Properties predicted by machine learning for materials that may not exist (not calculations)

formula	space group	method	result
TiNi2	#71	ML-r2SCAN	interband contribution to ε2 at 5 eV 7.90
Rb2Zr6O13	#12	ML-r2SCAN	r2SCAN Eg w/o SOC 4.67 eV
BaNiPtRh	R-3	ML-r2SCAN	interband contribution to ε2 at 5 eV 5.01
K2CdBaCl6	#148	ML-r2SCAN+rVV10	E_coh (SOC) 3.50 eV per atom
CrZnSb2	#164	ML-r2SCAN	atomization energy per atom 2.58 eV per atom
murdochite-type Mg6MnO8	-	ML-r2SCAN+U+rVV10	magnetization M 0.000 μB per atom
BaSr12Ag6	#204	ML-r2SCAN	elastic tensor component C11 27 GPa
MnZn3BAu3	#166	ML-r2SCAN	reflection dip wavelength λ_dip 508 nm